Estimates for ideal, clean interfaces

When SiC(110) (F-43m)/Cu2CdSiTe4(110) (I-42m) is calculated with ML-estimated r2SCAN+rVV10, the work of separation is 1.1 J/m².
When ZrTe2(0001) (P-3m1)/Ni3Si(100) (Pm-3m) is calculated with ML-estimated r2SCAN+rVV10, the work of separation is 1.83 J/m².
We ran ML-estimated r2SCAN+rVV10 on R-3m KNdS2(0001) on Pnma SnSe(100) and found that its work of separation is 0.27 J/m².
When TaN(11-20) (P-62m)/Bi(01-12) (R-3m) is calculated with ML-estimated r2SCAN+rVV10, the work of separation is 0.68 J/m².
When BaAg5(11-21) (P6/mmm)/Si2N2O(100) (Cmc21) is calculated with ML-estimated r2SCAN+rVV10 (remark: this method failed a lab check: work of separation), the work of separation is 2.54 J/m².
We ran ML-estimated r2SCAN+rVV10 on TaN(10-11) (P-6m2)/AuSn(10-10) (P63/mmc) and found that its work of separation is 2.87 J/m².
We ran ML-estimated r2SCAN+rVV10 on CuS2(100) (Pa-3)/Zr5Si3(10-10) (P63/mcm) and found that its work of separation is 4.18 J/m².
We ran ML-estimated r2SCAN+rVV10 on Fe3Al(100) (Fm-3m)/TlErS2(0001) (R-3m) (remark: this method failed a lab check: work of separation) and found that its work of separation is 0.85 J/m².
When the CuPd(110)/Ta2C(01−12) interface is calculated with ML-estimated r2SCAN+rVV10 (remark: this method has passed no lab check, and failed one on pairs that react), the work of separation is 3.83 J/m².
When Sr(111) on ZnO(10−10) (wurtzite structure) is calculated with ML-estimated r2SCAN+rVV10 (remark: this method failed a lab check: a work of adhesion's change between two substrates), the work of separation is 1.54 J/m².
We ran ML-estimated r2SCAN+rVV10 on Ca(111) on Pd-ended PdCoO2(0001) (delafossite structure) (remark: this method has passed no lab check, and failed one on pairs that react) and found that its work of separation is 3.45 J/m².
When NbB2(11-20) (P6/mmm)/ZrB2(0001) (P6/mmm) is calculated with ML-estimated r2SCAN+rVV10, the work of separation is 5.83 J/m².
When TaTe4(100) (P4/mcc)/PrH2(110) (Fm-3m) is calculated with ML-estimated r2SCAN+rVV10, the work of separation is 1.25 J/m².
We ran ML-estimated r2SCAN+rVV10 on BiNbO4(010) (Pnna)/Ba5Nb4O15(0001) (P-3m1) and found that its work of separation is 0.84 J/m².
We ran ML-estimated r2SCAN+rVV10 on PtSb(10-10) (P63/mmc)/TiAl3(001) (I4/mmm) and found that its work of separation is 2.25 J/m².
We ran ML-estimated r2SCAN+rVV10 on Cmcm YSi(111) on P6/mmm VB2(10-12) and found that its work of separation is 2.87 J/m².
We ran ML-estimated r2SCAN+rVV10 on Fm-3m DyH2(111) on F-43m SiC(100) (remark: this method failed a lab check: work of separation) and found that its work of separation is 3.47 J/m².
When C2/m TaSb2(10-1) on Im-3m Cr(100) is calculated with ML-estimated r2SCAN+rVV10, the work of separation is 2.28 J/m².
We ran ML-estimated r2SCAN+rVV10 on Li(110) on TaSi2(11−21) (C40 structure) (remark: this method has passed no lab check, and failed one on pairs that react) and found that its work of separation is 2.18 J/m².
We ran ML-estimated r2SCAN+rVV10 on Cc Cu2GeSe3(010) on Amm2 BaTiO3(100) and found that its work of separation is 0.58 J/m².
We ran ML-estimated r2SCAN+rVV10 on In(110) (I4/mmm)/SnS2(0001) (P-3m1) (remark: this method failed a lab check: work of separation) and found that its work of separation is 0.43 J/m².
When the Ce(111)/WC-ended W2C(110) interface is calculated with ML-estimated r2SCAN+rVV10 (remark: this method has passed no lab check, and failed one on pairs that react), the work of separation is 4.27 J/m².
When Ta5N6(0001) (P63/mcm)/HgI2(001) (P42/nmc) is calculated with ML-estimated r2SCAN+rVV10 (remark: this method failed a lab check: work of separation), the work of separation is 1.95 J/m².
We ran ML-estimated r2SCAN+rVV10 on W(110) (Im-3m)/RuB2(110) (Pmmn) and found that its work of separation is 5.27 J/m².